Calculated results with some random noise added

According to approximate hybrid DFT (HSE06), C migration by the interstitial mechanism in ZnTe (F-43m) (zinc-blende, charge -2) has an E_m (3D) of 1.14 eV.
At the approximate DFT (r2SCAN) level, O migration by the interstitial mechanism in GaAs (F-43m) (zinc-blende, charge 0) shows an E_m (3D) of 1.36 eV.